Surrogate-model predictions

Q: What does ML-estimated r²SCAN+rVV10 give for a niobium carbide (100)/Mo₂GaC(0001) junction?
A: The work of separation is 4 J/m².

Task: estimate the ML-estimated r²SCAN+rVV10 result for a TiGa₃(001)/ThIr₅(10-10) junction.
Answer: work of separation 4.3 J/m²

Q: What does ML-estimated r²SCAN+rVV10 give for Fd-3m YPt2(100) on Pm-3n Mo3Ga(100)?
A: The work of separation is 3.7 J/m².

Q: What does ML-estimated r²SCAN+rVV10 give for R-3m LiPb(10-11) on Pnma Sr2Ge(001) (remark: this method failed a lab check: work of separation)?
A: The work of separation is 1 J/m².

Q: What does ML-estimated r²SCAN+rVV10 give for a tantalum(110)/Rb₂HgO₂(001) junction (remark: this method failed a lab check: work of separation)?
A: The work of separation is 0.3 J/m².

Q: What does ML-estimated r²SCAN+rVV10 give for a Pt₂B(0001)/barium metaplumbate (110) junction (remark: this method failed a lab check: work of separation)?
A: The work of separation is 1.8 J/m².

Q: What does ML-estimated r²SCAN+rVV10 give for a titanium(10-11)/cesium hexachloroplatinate (110) junction (remark: this method failed a lab check: work of separation)?
A: The work of separation is 2.3 J/m².

Q: What does ML-estimated r²SCAN+rVV10 give for an ytterbium(111)/Ni₃Sn₄(001) junction?
A: The work of separation is 2.2 J/m².

Task: estimate the ML-estimated r²SCAN+rVV10 result for a LuPd(110)/lithium sulfide (110) junction (remark: this method failed a lab check: work of separation).
Answer: work of separation 0.9 J/m²

Q: What does ML-estimated r²SCAN+rVV10 give for a Mo₃B₂(100)/NdZn(111) junction?
A: The work of separation is 3.6 J/m².

Task: estimate the ML-estimated r²SCAN+rVV10 result for an Y₂BiO₂(001)/Ca₂ZnN₂(001) junction (remark: this method failed a lab check: work of separation).
Answer: work of separation 1.2 J/m²

Task: estimate the ML-estimated r²SCAN+rVV10 result for a ZrMo₂(111)/PtIn₂(111) junction.
Answer: work of separation 3.1 J/m²

Q: What does ML-estimated r²SCAN+rVV10 give for a titanium hydride (101)/technetium(10-11) junction?
A: The work of separation is 4 J/m².

Q: What does ML-estimated r²SCAN+rVV10 give for a hafnium carbide (100)/Ba₂ZnN₂(001) junction (remark: this method failed a lab check: work of separation)?
A: The work of separation is 0.9 J/m².

Task: estimate the ML-estimated r²SCAN+rVV10 result for a zirconium diboride (0001)/ZrRu(110) junction.
Answer: work of separation 5 J/m²

Task: estimate the ML-estimated r²SCAN+rVV10 result for a Cu₂SnTe₃(010)/ditantalum nitride (10-10) junction.
Answer: work of separation 2 J/m²